Estimates from a network trained on simulations for possibly hypothetical materials (not calculations):

CaGaOP [Pca21], Mn on Ca's site
functional: ML-hybrid DFT (HSE06)
remark: further charges may be stable
ε(0/1+) − E_v: 0.10 eV

KNa2SbSe4 [I-42m], Ba_K center
functional: ML-hybrid DFT (HSE06)
remark: further charges may be stable
ε(0/1+) − E_v: 2.02 eV

BeGa3N9Si4 [I4/mmm], Va_Be center
functional: ML-r2SCAN with HSE06 band edges
remark: further charges may be stable
ε(0/1+) − E_v: 0.70 eV

GaMg2O4Tl [I-42m], Mg_Tl center
functional: ML-r2SCAN with HSE06 band edges
remark: further charges may be stable
ε(0/1+) − E_v: 2.94 eV